ML-r²SCAN gives H in Ag at 750 K a free energy of segregation to grain boundaries of 0.01 eV.
ML-r²SCAN predicts that O in Al at 700 K has a free energy of segregation to grain boundaries of -0.31 eV.
ML-r²SCAN predicts that aluminum containing dissolved rhodium at 750 kelvin has a free energy of segregation to grain boundaries of -0.51 eV.
ML-r²SCAN gives Ga in Ag at 650 K a free energy of segregation to grain boundaries of -0.19 eV.
ML-r²SCAN predicts that platinum containing dissolved hafnium at 400 kelvin has a free energy of segregation to grain boundaries of -0.11 eV.
ML-r²SCAN predicts that Cr in Ni at 850 K has a free energy of segregation to grain boundaries of -0.18 eV.
ML-r²SCAN gives Sb in Pd at 550 K a free energy of segregation to grain boundaries of -0.37 eV.
ML-r²SCAN gives Sc in Cu at 500 K a free energy of segregation to grain boundaries of -0.84 eV.